This document contains no calculations or measurements, only machine-learned estimates of what each named method would give. Some random noise has been added.

Using ML-predicted HSE06, we find that the incremental interstitial binding energy for an extra Ni atom between lattice sites bound to a vacant site bordered by four Zn in substitutional positions in germanium (remark: all defects neutral) is about 1.45 eV.
ML-predicted r2SCAN+rVV10 | Sn(100)/B-ended ScB2(11-21) (aluminium diboride structure) with 3.8e14 S atoms per square centimetre between film and substrate (remark: this method has passed no lab check, and failed one on pairs that react) | work of separation (relaxed, with the impurity staying on whichever surface gives the lower energy) | 1.5 J/m²
The value we adopt for the ML-predicted HSE06 total complex binding energy (summed formation energies of the neutral constituents minus that of the neutral cluster) of a cluster of three N and one Al substituted next to a vacancy in germanium is 5.3 eV.
The ML-predicted r2SCAN+rVV10 result for the work of separation after relaxation of Cu(111)/Nb2C(01-11) (anti-CdI2 structure) with N at 2.8 atoms per nm² between film and substrate (remark: this method has passed no lab check, and failed one on pairs that react) is 2.1 J/m².
The ML-predicted r2SCAN value of the relaxed separation work (lower of the values for leaving the impurity on the film or on the substrate) for a film of Ga(010) on Ta-ended tungsten carbide-type TaN(10-11) with 8.2e14 atoms/cm² of B at the interface (remark: not checked against measurements) is 2.40 J/m2.
The ML-predicted r2SCAN data give the work of separation after relaxation for an overlayer of Ag(111) on α-MoB-type MoB(112) with S at a dose of 8.7e14 cm^-2 at the buried interface (remark: not checked against measurements) as 0.5 J/m².
For a single Sr atom replacing C and an interstitial Li atom in adjacent positions in the C lattice, the defect binding energy (pair and separate parts all uncharged, positive means bound) expected from ML-predicted HSE06 is 3.79 eV.
The ML-predicted HSE06 number for the neutral-state binding energy of the Sc-on-Ge substitution as a nearest neighbour of the Nb_Si substitutional defect in SiGe is 3.31 eV.
